| compound | theory | remark | result |
|---|---|---|---|
| AlAs0.75Sb0.25/In0.4375Al0.5625As on InP(001) | ML-HSE06 with spin–orbit coupling | this method failed a lab check | band offset VBM(AlAs0.75Sb0.25) − VBM(In0.4375Al0.5625As) 0.14 eV |
| InxGa1−xAs (x = 0.6875)/MgSe heterojunction, (110) orientation, at the in-plane lattice constant of Hg0.0625Zn0.9375S | ML-HSE06 with spin–orbit coupling | this method failed a lab check | band offset VBM(In0.6875Ga0.3125As) − VBM(MgSe) 2.00 eV |
| In0.3125Ga0.6875As0.75Sb0.25/Al0.25Ga0.75As0.375P0.625 heterojunction, (001) orientation, at the in-plane lattice constant of GaAs | ML-HSE06 with spin–orbit coupling | this method failed a lab check | band offset VBM(In0.3125Ga0.6875As0.75Sb0.25) − VBM(Al0.25Ga0.75As0.375P0.625) 0.83 eV |
| AlxGa1−xAs (x = 0.625)/In0.125Al0.75Ga0.125As heterojunction, (001) orientation, at the in-plane lattice constant of GaAs | ML-HSE06 with spin–orbit coupling | this method failed a lab check | band offset VBM(Al0.625Ga0.375As) − VBM(In0.125Al0.75Ga0.125As) 0.02 eV |
| InxGa1−xAs (x = 0.4375)/AlAs1−xSbx (x = 0.5) heterojunction, (001) orientation, at the in-plane lattice constant of InAs | ML-HSE06 with spin–orbit coupling | this method failed a lab check | band offset VBM(In0.4375Ga0.5625As) − VBM(AlAs0.5Sb0.5) 0.19 eV |
| HgxMg1−xS (x = 0.1875)/InxAl1−xP (x = 0.3125) heterojunction, (110) orientation, at the in-plane lattice constant of GaAs | ML-HSE06 with spin–orbit coupling | this method failed a lab check | band offset VBM(Hg0.1875Mg0.8125S) − VBM(In0.3125Al0.6875P) -1.26 eV |
| In0.875Al0.125As/In0.6875Al0.3125As on GaP(001) | ML-HSE06 with spin–orbit coupling | this method failed a lab check | band offset VBM(In0.875Al0.125As) − VBM(In0.6875Al0.3125As) 0.16 eV |
| InAs/Hg0.125Cd0.6875Mg0.1875Se on InAs(110) | ML-HSE06 with spin–orbit coupling | this method failed a lab check | band offset VBM(InAs) − VBM(Hg0.125Cd0.6875Mg0.1875Se) 0.85 eV |
| Si0.0625Ge0.84375Sn0.09375/Si on Ge(001) | ML-HSE06 with spin–orbit coupling | this method failed a lab check | band offset VBM(Si0.0625Ge0.84375Sn0.09375) − VBM(Si) 0.67 eV |
| Al0.4375Ga0.5625As0.4375P0.5625/Zn0.1875Mg0.8125S0.625Te0.375 on InP(001) | ML-HSE06 with spin–orbit coupling | this method failed a lab check | band offset VBM(Al0.4375Ga0.5625As0.4375P0.5625) − VBM(Zn0.1875Mg0.8125S0.625Te0.375) 0.70 eV |
| In0.8125Al0.125Ga0.0625P/InP heterojunction, (110) orientation, at the in-plane lattice constant of GaAs0.375Sb0.625 | ML-HSE06 with spin–orbit coupling | this method failed a lab check | band offset VBM(In0.8125Al0.125Ga0.0625P) − VBM(InP) 0.01 eV |
| In0.5625Al0.125Ga0.3125As/In0.375Al0.4375Ga0.1875As heterojunction, (001) orientation, at the in-plane lattice constant of GaP | ML-HSE06 with spin–orbit coupling | this method failed a lab check | band offset VBM(In0.5625Al0.125Ga0.3125As) − VBM(In0.375Al0.4375Ga0.1875As) 0.23 eV |
| In0.1875Al0.8125As0.5P0.5/In0.375Al0.625As0.5P0.5 heterojunction, (001) orientation, at the in-plane lattice constant of GaAs | ML-HSE06 with spin–orbit coupling | this method failed a lab check | band offset VBM(In0.1875Al0.8125As0.5P0.5) − VBM(In0.375Al0.625As0.5P0.5) -0.16 eV |
| ZnS1−xTex (x = 0.625)/InxAl1−xP (x = 0.9375) heterojunction, (001) orientation, at the in-plane lattice constant of GaAs | ML-HSE06 with spin–orbit coupling | this method failed a lab check | band offset VBM(ZnS0.375Te0.625) − VBM(In0.9375Al0.0625P) 0.26 eV |
| ZnTe/In0.5Ga0.5Sb on AlSb(110) | ML-HSE06 with spin–orbit coupling | this method failed a lab check | band offset VBM(ZnTe) − VBM(In0.5Ga0.5Sb) -0.89 eV |
| AlAs/InxAl1−xAs (x = 0.4375) heterojunction, (110) orientation, at the in-plane lattice constant of GaAs | ML-HSE06 with spin–orbit coupling | this method failed a lab check | band offset VBM(AlAs) − VBM(In0.4375Al0.5625As) -0.45 eV |